crystal & functional & remark & Young's modulus of elasticity [GPa] \\
\hline
amorphous In0.37Ge0.34La0.16Ta0.13O1.8 & ML-r2SCAN+rVV10 & a learned potential made the glass & 88 \\
amorphous Ga0.56Na0.44O1.06 & ML-r2SCAN+rVV10 & a learned potential made the glass & 66 \\
amorphous Hf0.52Ge0.22Nb0.14Si0.12O2.07 & ML-r2SCAN+rVV10 & a learned potential made the glass & 101 \\
amorphous Fe37Ni42Zr21 & ML-r²SCAN & a learned potential made the glass; the modulus is about 15% above a fully relaxed glass's & 118 \\
amorphous Ni55Al45 oxynitride with 39% N & ML-r2SCAN+rVV10 & a learned potential made the glass & 138 \\
amorphous Al0.61N0.33O0.06 (2.502 g/cm3) & ML-r2SCAN+rVV10 & a learned potential made the glass & 209 \\
amorphous Al46La30Hf24 oxide & ML-r2SCAN+rVV10 & a learned potential made the glass & 112 \\
amorphous Zn32Hf29Zr27W12 oxide & ML-r2SCAN+rVV10 & a learned potential made the glass & 108 \\
amorphous Mg0.39Te0.46S0.15 & ML-r2SCAN+rVV10 & a learned potential made the glass & 34 \\
amorphous SiAlOxNy (Si:Al = 95:5, O:N = 28:72) & ML-r2SCAN+rVV10 & a learned potential made the glass & 212 \\
amorphous Ti0.52La0.38Si0.1O1.81 & ML-r2SCAN+rVV10 & a learned potential made the glass & 96 \\
amorphous Ga39Sn26Si24Ge11 oxide & ML-r2SCAN+rVV10 & a learned potential made the glass & 93 \\
amorphous Ge0.15Si0.35Sb0.17Te0.33 & ML-r2SCAN+rVV10 & a learned potential made the glass & 38 \\
amorphous SiBOxNy (Si:B = 78:22, O:N = 65:35) & ML-r2SCAN+rVV10 & a learned potential made the glass & 106 \\
amorphous La0.66Sr0.24Mg0.1O1.33 & ML-r2SCAN+rVV10 & a learned potential made the glass & 69 \\
amorphous Si0.44B0.28Ca0.17Y0.11O1.635 & ML-r2SCAN+rVV10 & a learned potential made the glass & 64 \\